Values estimated by a neural network (not calculations)

[ML-r2SCAN meta-GGA] Ag4BeSe3 (P3m1), (01-12) facet: VBM depth below vacuum = 5.42 eV
[ML-r2SCAN+rVV10] GdCeCs2S4 (P-3m1), (01-16) facet: VBM depth below vacuum = 2.20 eV
[ML-r2SCAN+U] Sr2Ni12S3O27 (C2/m), (51-1) surface: VBM depth below vacuum = 5.76 eV
[ML-r2SCAN+rVV10] AlBa3HO4 (I4/mcm), (001) facet: VBM depth below vacuum = 3.31 eV
[ML-r2SCAN+rVV10] Ga2NaKO4 (I-4), (101) facet: VBM depth below vacuum = 4.43 eV
[ML-r2SCAN meta-GGA] BaGa2O4 (C2), (10-1) surface: VBM depth below vacuum = 5.76 eV
[ML-r2SCAN meta-GGA] SnNiO3 (R3c), (01-12) facet: VBM depth below vacuum = 5.95 eV
[ML-r2SCAN+D4] GeSb2S4 (R-3m), (10-17) facet: VBM depth below vacuum = 5.21 eV
[ML-r2SCAN meta-GGA] Pd6In2Cd12Se17S4 (P-1), (1-20) facet: VBM depth below vacuum = 5.43 eV
[ML-r2SCAN+U] Nd2Rb2BrF7 (P1), (110) facet (remark: 4f levels left out): VBM depth below vacuum = 6.52 eV
[ML-r2SCAN+rVV10] Pb3Al2P8O24F10 (P-1), (100) facet: VBM depth below vacuum = 8.27 eV
[ML-r2SCAN meta-GGA] ZnSnP2 (P-4m2), (112) surface: VBM depth below vacuum = 5.36 eV
[ML-r2SCAN meta-GGA] Li2Si2O5 (Imm2), (010) surface: VBM depth below vacuum = 6.03 eV
[ML-r2SCAN+rVV10] TaSnAlO6 (P-421m), (100) facet: VBM depth below vacuum = 8.01 eV
[ML-r2SCAN+rVV10] CdSe (P63mc), (0001) surface: VBM depth below vacuum = 5.93 eV
[ML-r2SCAN meta-GGA] Bi2AgKO4 (C2/m), (001) facet: VBM depth below vacuum = 3.79 eV
[ML-r2SCAN meta-GGA] BaBi6O20P4 (P-1), (113) facet: VBM depth below vacuum = 6.34 eV
[ML-r2SCAN meta-GGA] Ca2AsO3N (Pnma), (001) facet: VBM depth below vacuum = 4.44 eV
[ML-r2SCAN meta-GGA] In10MgO16 (C2/m), (111) facet: VBM depth below vacuum = 6.45 eV
[ML-r2SCAN meta-GGA] Gd3TiWBrO9 (C2/m), (40-1) surface: VBM depth below vacuum = 6.50 eV
[ML-r2SCAN+rVV10] PSeBr2F (P21/c), (100) surface: VBM depth below vacuum = 6.84 eV
[ML-r2SCAN meta-GGA] YBO3 (Cmcm), (110) facet: VBM depth below vacuum = 6.32 eV
[ML-r2SCAN+rVV10] Na2O2·8H2O (C2/c), (201) facet: VBM depth below vacuum = 4.96 eV
[ML-r2SCAN meta-GGA] AmNa6O6 (R-3), (10-14) facet: VBM depth below vacuum = 3.25 eV